# Machine-learning estimates for possibly hypothetical materials

compound & space group & case & theory & result \\
\hline
Al2Na2Si3O10 & C2 & - & ML-DFT-r2SCAN & hole mass 8.4 m_0 \\
Ir2Ti2Ba & I4/mmm & (101) facet & ML-DFT-r2SCAN & γ_surf 1.23 J m⁻² \\